InSc3O6 (space group P-1) by ML-r2SCAN => formation energy -3.3 eV/atom
monoclinic Sr2Zn3Ge (space group #8) by ML-r2SCAN => formation energy -0.4 eV/atom
hexagonal K4CdOs3S12 (space group #174) by ML-r2SCAN => formation energy -0.7 eV/atom
rhombohedral Lu2ScInF12 (space group #148) by ML-r2SCAN => formation energy -3.9 eV/atom